Learned estimates of DFT results for real and hypothetical materials

| Compound | Method | Remark | Form. energy [eV atom⁻¹] |
|---|---|---|---|
| a-Te₆₁S₃₉ (at.%) | ML-r2SCAN+D3 | a learned potential made the glass | 0.10 |